amorphous germanium-arsenic-tellurium-sulfur (50 at.% Ge, 27 at.% As, 4 at.% Te and 19 at.% S); ML-r²SCAN+rVV10 (remark: a learned potential made the glass); formation energy 0.02 eV/atom
a-Ca23.2Si15P2.4O59.3; ML-r²SCAN+rVV10 (remark: a learned potential made the glass); formation energy -3.21 eV/atom
a-Si24.9Al5.4P3.4O66.3; ML-r²SCAN+rVV10 (remark: a learned potential made the glass); formation energy -2.92 eV/atom
titanium-tantalum-zirconium-phosphorus metallic glass (47 at.% Ti, 23 at.% Ta, 15 at.% Zr and 15 at.% P); ML-r²SCAN (remark: a learned potential made the glass); formation energy -0.30 eV/atom
a-Co2Si3; ML-r²SCAN (remark: a learned potential made the glass); formation energy -0.19 eV/atom
amorphous germanium-tellurium-sulfur (17 at.% Ge, 39 at.% Te and 44 at.% S); ML-r²SCAN+rVV10 (remark: a learned potential made the glass); formation energy -0.09 eV/atom
amorphous germanium-phosphorus-tellurium-sulfur (10 at.% Ge, 34 at.% P, 44 at.% Te and 12 at.% S); ML-r²SCAN+rVV10 (remark: a learned potential made the glass); formation energy 0.09 eV/atom
a-Ti25.8La9.1O65.2; ML-r²SCAN+rVV10 (remark: a learned potential made the glass); formation energy -3.49 eV/atom